## La6Co9Cu6SiSn [Pmmm]
ML-r2SCAN results
longitudinal sound speed: 4.1 km/s

## Ca2Ag4P2OF3 [P1]
ML-r2SCAN results
longitudinal sound speed: 4.2 km/s